Estimated by a model fitted to DFT

formula, method, remark, result
Mg(0001) on TiO2(110) (brookite structure), ML-r²SCAN+rVV10, this method failed a lab check: a work of adhesion's change between two substrates, separation work 1.45 J m⁻²
tetragonal AgAlS2(101) with an orthorhombic Zr3AlN(021) overlayer, ML-r²SCAN+rVV10, this method failed a lab check: work of separation, ideal work of separation (W_sep) 2.48 J m⁻²
P4/mmm PdHg(111) on Fm-3m Au(100), ML-r²SCAN+rVV10, -, ideal work of separation (W_sep) 2.3 J m⁻²
Zr(0001) deposited on Si3N4(0001) (β-silicon nitride type), ML-r²SCAN+rVV10, this method failed its lab check, separation work 3.61 J m⁻²